Estimates, from a fitted model

Columns: ML-estimated lattice component of the thermal conductivity [W/(m K)]; ML-estimated bulk modulus [GPa]; ML-estimated Debye temperature [K]
Mn₀.₉₅Sr₀.₀₅Ni₁.₇₅Sb | 2.41 119 240
IrAl2Te | 5.2 104 260
Zn₀.₉Mg₀.₁S (space group F4̄3m, no. 216) | 16.4 75 340
PdSi₀.₉₇Ge₀.₀₃ | 4.80 160 370
Ag2MnGeS4 | 0.68 59 230
Tl₀.₀₀₆Ag₀.₀₀₄Bi₂S₃ | 0.98 36.8 190
P₄Pt₄Sm | 2.99 171 270
Al2Eu3Ge2 (space group Immm) | 2.51 46.8 250
W0.85Pd0.15Si2 | 11.2 215 580
Zr0.25Mn0.75Ni1.75Sb | 2.58 121 290
Ca₅Ga₂Sb₆ | 1.20 43.9 240
Ba11TaSb9 | 0.62 30.8 160
Cu₀.₄₁Ag₀.₅₉InS₂ | 1.76 59 230
NGe₀.₄Sb₂Te₀.₆ | 1.24 43.8 210
ErSbO (space group F4̄3m, no. 216) | 3.53 76 230
BaGa₄As₄S | 3.91 59 290